Rough figures, taken from calculations and perturbed at random

Within approximate HSE06, a nearest-neighbor pair of a Mg_Ti substitution and fluorine at an oxygen site in tetragonal SrTiO3 (remark: sensitive to the host's soft mode; the perfect host can distort, which the reference lacks; the host may rearrange around F_O–Mg_Ti(+1); the host may rearrange around Mg_Ti(0)) is found to have a stabilization energy of the pair in F_O(+1) + Mg_Ti(0) → F_O–Mg_Ti(+1) of 0.5 eV.
A complex of an aluminum atom occupying a gallium site and a hydrogen atom at an interstitial site in crystalline InGaZnO4, with Ga and Zn ordered in rows was studied in approximate HSE06, where its binding energy at E_F = the valence band's top equals -0.1 eV.
An interstitial H atom and the Al monovacancy on neighbouring sites in θ-Al2O3 was studied in approximate HSE06 (remark: v_Al(+2) can rearrange into a lower defect; the host may rearrange around v_Al(+2)), where its binding energy with the Fermi level at the valence band's top equals 0.03 eV.
Within approximate HSE06, a nearest-neighbor pair of interstitial oxygen and a zirconium atom occupying a hafnium site in monoclinic HfO2 is found to have an association energy for Zr_Hf(0) + O_i(+2) → Zr_Hf–O_i(+2) of 0.26 eV.
A complex of interstitial F and a F_i interstitial in bixbyite In2O3 was studied in approximate HSE06 (remark: F_i–F_i(0) can rearrange into a lower defect; F_i–F_i can rearrange into a lower defect; F_i can rearrange into a lower defect), where its binding energy (positive if they attract) (between neutral defects) equals 0.05 eV.
The +2 state of Ti_int in bixbyite Y2O3 (unpaired electrons: 2) was studied in approximate HSE06, where its kinetic barrier to long-range diffusion (in all three dimensions) equals 2.03 eV.
Within approximate HSE06, C on the N sublattice directly beside Ti on the Al sublattice in w-AlN is found to have a binding energy evaluated at mid-gap of 1.37 eV.
One C atom in an interstitial position as a nearest neighbour of S substituting for C in diamond was studied in approximate HSE06, where its energy lowering upon pairing, S_C(+2) + C_i(0) → S_C–C_i(+2) equals 1.53 eV.
A complex of the Ga vacancy and an interstitial F atom at nearest-neighbour separation in wurtzite GaN was studied in approximate HSE06 (remark: v_Ga–F_i(0) can rearrange into a lower defect; v_Ga–F_i can rearrange into a lower defect), where its location of ε(+1/0) above the valence band edge equals 0.5 eV.
Fe substituting for Ga next to Mg on the Ga site in β-Ga2O3 [C2/m] was studied in approximate HSE06, where its ε(0/-1) − E_V equals 0.89 eV.
Within approximate HSE06, Ge on Zr's site next to Sc on Zr's site in monoclinic ZrO2 is found to have a transition level below conduction band (-1/-3) of 1.82 eV.
Within approximate HSE06, the Ge_Si-Pt_Si pair in Si-I is found to have a binding energy for E_F pinned at mid-gap of -0.54 eV.